Estimates for ideal, clean interfaces

With ML-predicted r2SCAN+rVV10, we obtain for Re(10-11) [P6_3/mmc] on a SrCaSi(001) [Pnma] substrate (remark: this method failed a lab check: work of separation) an interfacial work of separation of 2.49 J/m^2.

Calculations on Mo(110) on top of PdSi(011) (MnP structure) with ML-predicted r2SCAN+rVV10 (remark: this method has passed no lab check, and failed one on pairs that react) yield an interfacial work of separation of 3.78 J/m^2.